Estimates for ideal, clean interfaces

ML-estimated r²SCAN+rVV10 run on fcc palladium(100)/rhombohedral PdCoO2(0001) stack finished: interfacial work of separation = 3.97 J m-2
ML-estimated r²SCAN+rVV10 run on Ir(001) on CoSi2(111) (fluorite structure) (remark: this method has passed no lab check, and failed one on pairs that react) finished: interfacial work of separation = 4.92 J m-2
ML-estimated r²SCAN+rVV10 run on cubic cadmium telluride (100)/cubic sodium bromide (100) stack finished: interfacial work of separation = 0.21 J m-2
ML-estimated r²SCAN+rVV10 run on rhombohedral RbLaS2(10-11)/rhombohedral RbHoSe2(10-11) stack finished: interfacial work of separation = 1 J m-2
ML-estimated r²SCAN+rVV10 run on tetragonal HfSiS(001)/Pu2C3-type yttrium sesquicarbide (100) stack finished: interfacial work of separation = 1.37 J m-2
ML-estimated r²SCAN+rVV10 run on hexagonal niobium nitride (10-12)/cubic tin telluride (100) stack (remark: this method failed a lab check: work of separation) finished: interfacial work of separation = 2.45 J m-2
ML-estimated r²SCAN+rVV10 run on AuCu3-type TmIn3(110)/cubic MgSe2(110) stack (remark: this method failed a lab check: work of separation) finished: interfacial work of separation = 1.97 J m-2
ML-estimated r²SCAN+rVV10 run on CrB-type tantalum monoboride (010)/cubic hafnium dodecaboride (100) stack finished: interfacial work of separation = 5.06 J m-2
ML-estimated r²SCAN+rVV10 run on hexagonal perovskite Ba5Ta4O15(0001)/trigonal MgBe2N2(0001) stack finished: interfacial work of separation = 0.87 J m-2
ML-estimated r²SCAN+rVV10 run on monoclinic Ir4Si5(10-1)/hexagonal lithium phosphide (0001) stack (remark: this method failed a lab check: work of separation) finished: interfacial work of separation = 1.45 J m-2
ML-estimated r²SCAN+rVV10 run on hexagonal molybdenum mononitride (10-10)/rhombohedral barium titanate (11-20) stack (remark: this method failed a lab check: work of separation) finished: interfacial work of separation = 2.07 J m-2
ML-estimated r²SCAN+rVV10 run on Pm-3m YB6(111) on Pm-3m PaIr3(111) finished: interfacial work of separation = 4.77 J m-2